* orthorhombic Ag<sub>3</sub>Sn(001) covered by fcc Ni(111), lattice match 3: ML-r2SCAN+rVV10 (remark: this method failed a lab check) W<sub>sep</sub> 2.7 J m-2
* amorphous Hf42P34Si24 oxide: ML-r2SCAN with HSE06's shift (remark: a learned potential made the glass; this method failed a lab check) predicted optical band gap E<sub>g</sub> from the Tauc plot 6.2 eV
* F-43m BAs(110) on R3m BaTiO3(11-20), fit 2: ML-r2SCAN+rVV10 (remark: this method failed a lab check) W<sub>sep</sub> 1.4 J m-2
* GeTaN<sub>3</sub> (space group P2<sub>1</sub>/m): ML-DFT-r2SCAN (remark: without LO-TO splitting) highest-frequency Γ mode without LO–TO splitting 959 cm⁻¹